# Neural-network predictions for known or invented materials (not simulated directly)

With ML-MS2, we obtain for LiNbO3 (Pmc2_1, orthorhombic) a volume of 10.7 Å³/atom.
With ML-r2SCAN+rVV10, we obtain for Cl6HfHg3Te2 (P2_1/c, monoclinic) an elastic constant (C13) of 17 GPa.
With ML-r2SCAN+rVV10, we obtain for Na2Te(111) on a Ta2AlC(0001) substrate, fit 2 a shortest distance across of 2.85 Å.
With ML-DFT-r2SCAN, we obtain for Ag8BaTe4 (I4/m, tetragonal) an interband ε2 (1.5 eV) of 5.74.